formula	space group	case	method	remark	result
BaSrNd2Cr2O8	No. 2	-	ML-r2SCAN+U and HSE06	-	electronic permittivity 4.48
a-Pb–Se (12 at.% Pb and 88 at.% Se)	-	-	ML-r2SCAN+rVV10	a learned potential made the glass	formation energy 0.01 eV/atom
AgNbO3/PbZr0.25Ti0.75O3 on LaIn0.25Y0.75O3(001)	-	-	an ML model of a dielectric-dependent hybrid+SOC	this method failed a lab check	hole barrier from the first layer into the second -0.06 eV
Zn20Te9Se6O5(100) surface	No. 4	-	an ML model of the study of adsorption in HSE06+D4 (starting from r2SCAN+rVV10's structures)	-	adsorption energy of CO by HSE06+D4 -0.47 eV
Sr2MnAlO6	No. 225	-	ML-r2SCAN+U	-	formation energy -2.77 eV per atom
Ba2PCl(10-14) covered by Gd3NbO7(100)	-	-	ML-r2SCAN+rVV10	this method failed a lab check	work of separation 1.23 J/m²
Y5As2Se4	No. 12	-	ML-r2SCAN	-	plasma energy in r2SCAN 2.94 eV
KMg12O10F5	No. 123	-	ML-r2SCAN	-	formation energy -3.14 eV per atom
Li2PtH4	No. 2	-	ML-r2SCAN	-	hole mass 1.09 m_e
Ca5Ga6O14	No. 36	Si-for-Ga substitution (SiGa), in the growth that favours it most	ML-r2SCAN with HSE06 band edges	further charges may be stable	formation energy with Fermi level in mid gap -0.74 eV
Na3Mo2Cl9	No. 176	-	ML-r2SCAN+U+rVV10	without LO-TO splitting	highest zone-center phonon frequency 338 cm⁻¹
CoF2(100) covered by Ba2CaWO6(112)	-	-	ML-r2SCAN+rVV10 with HSE06 band edges	-	valence offset (film less substrate) -0.41 eV
La2Ir4AlSn3(001) surface	No. 115	-	ML-r2SCAN	-	surface energy 1.31 J/m²
Zr8TiCu7Ni4(213) surface	No. 139	-	ML-r2SCAN	-	surface energy 1.96 J/m²
NiSc2SnO6	No. 146	-	ML-HSE06	-	predicted band gap 4.93 eV
Cu3CrTe4	No. 215	-	ML-HSE06	-	predicted band gap 0.00 eV
CaTi2O4(010) covered by Ti2AlC(0001), fit 4	-	-	ML-r2SCAN+rVV10	this method failed a lab check	work of separation 3.24 J/m²
Ta3Au/Si(001) Schottky contact, with segregated Pd	-	-	ML-r2SCAN	-	interface energy 0.45 J/m²
ScCrF6(100) surface	No. 225	-	ML-r2SCAN+U	-	surface energy 0.72 J/m²
BaLaGaO4	No. 19	-	ML-r2SCAN	-	electronic permittivity 4.03
W–Ir–Pt amorphous alloy (68 at.% W, 24 at.% Ir and 8 at.% Pt)	-	-	ML-r2SCAN	a learned potential made the glass	density 16.65 g/cm³
WP2(010) covered by BiGaO3(100)	-	-	ML-r2SCAN+rVV10	this method failed a lab check	work of separation 1.14 J/m²
VCrInSO9	No. 156	-	ML-r2SCAN+U	without LO-TO splitting	highest zone-center phonon frequency 1130 cm⁻¹
NiScSn	I4mm	(105) surface	ML-RPBE	-	adsorption energy of H by RPBE -0.68 eV